Approximate values from a learned model for real and hypothetical materials (not simulated directly):

At the ML-r2SCAN+rVV10 level, Y4GaSe2S in P2/m shows a luminous transmittance T_lum for a 10 nm thin film of 50 %.

At the ML-r2SCAN meta-GGA level, the Zr-Ga-Mo-Pt compound Zr9GaMo3Pt in Fm-3m shows a 700–1350 nm absorption cross section per volume of a sphere in water in the small-particle limit of 3.9 μm²/μm³.